Formula & Space group & Case & Theory & Remark & Result \\
\hline
cobalt(II) oxide & C2/c & (11-1) surface, from the bulk band edges & ML-HSE06 hybrid DFT & - & ionization potential 5.41 eV \\
amorphous N0.6P0.4O2.5 on 4H-SiC & - & - & ML-r2SCAN with hybrid band edges & a learned potential made the glass; this method failed a lab check & electron barrier 2.67 eV \\
Sr2PaP3 & Fddd & at 300 K & ML-r2SCAN+rVV10 & - & isotopically pure lattice thermal conductivity 6.2 W/(m K) \\
AlSb(001)/VB interface & - & - & ML-r2SCAN meta-GGA & - & interface energy 2.14 J/m² \\
Be2PH & I-42d & - & ML-r2SCAN meta-GGA & - & bulk modulus 82 GPa \\
scandium phosphide & P63mc & (11-20) surface, from the bulk band edges & ML-HSE06 hybrid DFT & - & ionization potential 4.95 eV \\
Si2Ge4Se3 & P-62m & - & ML-r2SCAN+rVV10 & - & shear modulus 23.9 GPa \\
Zn2IrMn & P4/mmm & - & ML-r2SCAN meta-GGA & without LO-TO splitting & highest zone-center phonon 247 cm-1 \\